Neural-network predictions

[ML-r2SCAN with HSE06 band edges] TiIn2O5 [Pnma], H_{i} (remark: further charges may be stable): donor ionization energy (+1/0) = 0.0 eV
[ML-hybrid DFT (HSE06)] RbSbTe3 [C2/m], V_{Te} (remark: further charges may be stable): donor ionization energy (+1/0) = 0.6 eV
[ML-r2SCAN with HSE06 band edges] Ta7BiO19 [P-6c2], W_{Ta} (remark: further charges may be stable): donor ionization energy (+1/0) = 1.1 eV
[ML-r2SCAN with HSE06 band edges] Ga2SiSe [I-42d], Si_{i} (remark: further charges may be stable): donor ionization energy (+1/0) = 1.0 eV